Machine-learning estimates, not calculations

| compound | functional | remark | work of separation [J/m²] |
|---|---|---|---|
| Cr(111)/Ti3Al(10-10) junction | surrogate r2SCAN+rVV10 | - | 3.69 |
| TaIr3(100)/InGaN2(010) [wurtzite (10-10)] junction | surrogate r2SCAN+rVV10 | this method failed a lab check: work of separation | 3.34 |
| Y4C5(010)/Nb5Se4(110) junction | surrogate r2SCAN+rVV10 | - | 2.01 |
| P213 CoSi(111) on Im-3m Na(111) | surrogate r2SCAN+rVV10 | - | 1.78 |